The following values are all machine-learning estimates of the named functional's results, rather than calculations or measurements. Some random noise has been added.

System: aluminum substituting for Ge where a-HfO2 meets Ge(100) (remark: an idealized interface; a learned potential made the glass); functional: surrogate DFT-r2SCAN; interfacial dopant segregation energy: -2.0 eV.
Question: For the In(101)-on-C-ended WC(0001) interface carrying titanium impurities at 3.0e14 cm⁻² (remark: this method has passed no lab check, and failed one on pairs that react), what is the work of separation (relaxed separated slabs minus the joined interface, per unit area, with the impurity on its preferred side) in surrogate r2SCAN+rVV10? Answer: 2.19 J m-2.
In the case of S_Si-Na_i in silicon (Si), the binding energy of the complex for neutral pair from neutral constituents (isolated defects minus complex) from surrogate DFT-HSE06 is about 0.95 eV.
For interstitial titanium sitting between the Rh (fcc) film and the Si(100) surface (remark: an idealized interface), we find the surrogate DFT-r2SCAN segregation energy (energy change on moving the dopant from inside the semiconductor to its most stable interface site) to be -2.5 eV.
System: a pair made of a gold atom occupying a boron lattice site and interstitial ruthenium in hexagonal BN; functional: surrogate DFT-HSE06; E$_{bind}$ (positive = bound) for neutral pair from neutral constituents: 5.58 eV.
This section concerns a nearest-neighbor Alᵢ–Si_Ga pair in zinc-blende GaP (F4̄3m), whose pairing energy (neutral pair from neutral constituents, energy cost of separating the pair) in surrogate DFT-HSE06 is 0.1 eV.
In the case of the Ni3Si/Ge(100) heterointerface hosting the Ta_i defect (remark: an idealized interface), the dopant segregation energy from surrogate DFT-r2SCAN is -3.3 eV.
We consider ZnGa2O4(001) coated with Ir(111), with hydrogen impurities at 8.0e14 cm⁻² at the boundary (remark: this method failed a lab check: a work of adhesion's change between two substrates), for which the surrogate r2SCAN+rVV10 impurity-modified work of separation is about 0.81 J m-2.
The predicted E$_{b}$ (isolated defects minus complex) for neutral defects for Se at the Si position neighboring a Co interstitial defect in zinc-blende SiGe (No. 216, chemically ordered alloy), using surrogate DFT-HSE06, is about 0.7 eV.
In the surrogate DFT-r2SCAN description of interstitial cobalt at the interface between Pt2Ge and Ge(100) (remark: an idealized interface), the best-site segregation energy is -1.85 eV.
The surrogate r2SCAN+rVV10 result for the relaxed separation energy per unit area of VN(001) covered first with 0.42 ML of fluorine and then with Ag(111) (remark: this method has passed no lab check, and failed one on pairs that react) is 1.18 J m-2.
This section concerns Br on O's site next to Mn on Hf's site in HfO2 (Pca21), whose binding energy of the complex (positive if bound) for neutral pair from neutral constituents in surrogate DFT-HSE06 is 5.9 eV.
Our surrogate DFT-HSE06 estimate of the interstitial trapping energy (energy before capture minus energy after, neutral charge states throughout) for diamond cubic elemental silicon (Fd3̄m, #227) containing lithium at an interstitial site attached to a vacancy decorated with one B on adjacent substitutional sites is 1.9 eV.
Entry for the Li_i defect bound to the dopant-decorated vacancy P2V in diamond-cubic Ge (Fd3̄m, #227): surrogate DFT-HSE06 trapping energy (energy released when the neutral cluster binds one more neutral interstitial) = about 2.2 eV.
For reference, the surrogate DFT-HSE06 attachment energy (one extra neutral interstitial joining a neutral cluster, positive if bound) for the zirconium interstitial held at the vacancy-dopant cluster Bi3V in diamond cubic Si (Fd-3m) is 1.5 eV.
